compound & symmetry & theory & remark & highest phonon wavenumber at q = 0 (without LO–TO splitting) [cm^-1] \\
\hline
CuCd3InS5 & #5 & ML-DFT (r2SCAN) & without LO-TO splitting & 319 \\
Sm3AlS6 & #36 & ML-hybrid DFT (HSE06) & without LO-TO splitting & 457 \\
CuScSe2 & #62 & ML-DFT (r2SCAN) & without LO-TO splitting & 293 \\
Y4RuBi & #15 & ML-DFT (r2SCAN) & without LO-TO splitting & 191 \\